Estimates from a network trained on simulations for real and hypothetical materials (not simulated directly).

[ML-r²SCAN] Co3Ni20Mn6 (space group Fm-3m), Ni_Co + Co_Ni antisite pair, charge: 0: swap energy ΔE_swap for two nearby atoms = -0.07 eV